Formula	Space group	System	Theory	Remark	Result
W<sub>2</sub>Nb<sub>3</sub>B<sub>6</sub>	Cmmm, No. 65	-	ML-r2SCAN meta-GGA	-	elastic shear modulus 213 GPa
Pd6MnSn	P4/mmm	-	ML-r2SCAN meta-GGA	-	estimated bandgap 0.00 eV
CuPd (110)/TiSi (210) interface	-	-	ML-r2SCAN+rVV10	this method failed a lab check	reversible work per unit area to separate the interface into two free surfaces 3.58 J m-2
ML WSSe (S side down) in contact with Rh (110)	-	-	ML-r2SCAN+rVV10	-	unrelaxed work of adhesion 1.63 J m-2
Ti3Au4Al2	P-3m1	-	ML-r2SCAN meta-GGA	-	ħω_p 2.67 eV
BiAg<sub>3</sub>Se<sub>4</sub>	P2<sub>1</sub>/c, No. 14	-	ML-r2SCANh	-	low-frequency dielectric constant 26.2
CrVO4-type InVO<sub>4</sub> (001) on a SiO<sub>2</sub> (001) (P4<sub>1</sub>2<sub>1</sub>2) substrate, lattice match 2	-	-	ML-r2SCAN+rVV10 with HSE06 band edges	-	valence band discontinuity ΔE<sub>v</sub> (positive if higher in InVO<sub>4</sub>) 0.37 eV
PtMgTeO<sub>6</sub>	P-43m, No. 215	-	ML-r2SCAN meta-GGA	-	low-frequency dielectric constant 11.2
amorphous N65Bi35 oxide	-	-	ML-r2SCAN with HSE06's shift	a learned potential made the glass; this method failed a lab check	estimated optical band gap E<sub>g</sub> from the Tauc plot 3.96 eV
orthorhombic Cr<sub>3</sub>C<sub>2</sub> (001)/proustite Ag<sub>3</sub>AsS<sub>3</sub> (11-20) contact	-	-	ML-r2SCAN+rVV10 with HSE06 band edges	this method failed a lab check	electron barrier height 1.08 eV
CoAl on InP(001)	-	-	ML-r2SCAN meta-GGA	-	interface energy E<sub>int</sub> 1.17 J m-2
RbSrF3	Pnma	-	ML-r2SCAN and r2SCAN+rVV10	-	low-frequency dielectric constant 7.7
Os<sub>3</sub>Re (1 1 1)	P4<sub>2</sub>/nbc, No. 133	-	ML-r2SCAN meta-GGA	-	work function φ 5.17 eV
yttrium palladium bismuthide (YPdBi)	F-43m, No. 216	Zr substitutional on Bi, under the most favorable growth conditions for the defect	ML-r2SCAN with HSE06 band edges	further charges may be stable	E<sub>form</sub> (E<sub>F</sub> at midgap) 1.52 eV
B2 NdZn (110)/hexagonal AlN (11-20) contact	-	-	ML-r2SCAN+rVV10 with HSE06 band edges	this method failed a lab check; 4f levels left out	electron barrier height 2.63 eV
Zr4IrPt3Au4	Amm2	-	ML-DFT-LDA	-	bulk modulus B 210 GPa
Ti3VCuPt10Rh	F-43m	-	ML-r2SCAN meta-GGA	-	estimated bandgap 0.00 eV
BaZrO3	Pnma	(001) surface, from the bulk band edges	ML-r2SCAN meta-GGA	-	ionization potential 6.06 eV
double-layer TaPtTe<sub>5</sub>	-	-	ML-r2SCAN+rVV10	this method failed a lab check	energy per unit area required to separate the layers 0.348 J m-2
Al<sub>4</sub>PS<sub>2</sub>Br<sub>5</sub>	Cmc2<sub>1</sub>, No. 36	-	ML-r2SCAN+rVV10	-	E<sub>f</sub> -1.15 eV atom⁻¹
GaMnSi (1 0 2)	P4mm, No. 99	-	ML-r2SCAN meta-GGA	-	surface formation energy 1.64 J m-2
Cr<sub>4</sub>CuCaO<sub>8</sub>	I4/m, No. 87	for T = 300 K	ML-r2SCAN+U	-	lattice thermal conductivity κ<sub>pure</sub> of isotopically pure material 10.0 W m-1 K-1
amorphous 43.9Nb<sub>2</sub>O<sub>5</sub>-41.7SiO<sub>2</sub>-14.4WO<sub>3</sub> (mol%)	-	-	ML-r2SCAN with HSE06's shift	a learned potential made the glass; this method failed a lab check	estimated optical band gap E<sub>g</sub> from the Tauc plot 4.24 eV
MgRbAsCl<sub>6</sub>	P312, No. 149	-	ML-r2SCAN+rVV10	-	effective mass of holes 17.8 m_e
amorphous 69ZnO-14.9In<sub>2</sub>O<sub>3</sub>-16.1SiO<sub>2</sub> (mol%)	-	-	ML-r2SCAN meta-GGA	a learned potential made the glass	ε<sub>s</sub> 12.4
Pt3Tc on amorphous HfSiO4	-	-	ML-r2SCAN meta-GGA	a learned potential made the glass	unrelaxed W<sub>sep</sub> 1.02 J m-2
PbMgS<sub>2</sub>	Pmn2<sub>1</sub>, No. 31	for T = 300 K	ML-r2SCAN meta-GGA	-	lattice thermal conductivity κ<sub>pure</sub> of isotopically pure material 2.10 W m-1 K-1
CaNi2N2	I4/mmm	Ca migration by the interstitial mechanism, path: the easiest	ML-r2SCAN on a learned potential's paths	-	E<sub>mig</sub> 0.72 eV
Ta<sub>6</sub>ScMgGe<sub>6</sub>	Fmm2, No. 42	-	ML-r2SCAN meta-GGA	-	E<sub>f</sub> -0.43 eV atom⁻¹
Na<sub>7</sub>N<sub>2</sub>At	R3m, No. 160	-	ML-r2SCAN meta-GGA	-	effective mass of holes 6.7 m_e
In<sub>3</sub>PdLa	I4/m, No. 87	-	ML-r2SCAN meta-GGA	-	estimated bandgap 0.00 eV
Sr<sub>4</sub>PaTl<sub>3</sub>Si<sub>2</sub>Ag<sub>4</sub>Te<sub>14</sub>	C2/m, No. 12	for T = 300 K	ML-r2SCAN meta-GGA	-	lattice thermal conductivity κ<sub>pure</sub> of isotopically pure material 0.265 W m-1 K-1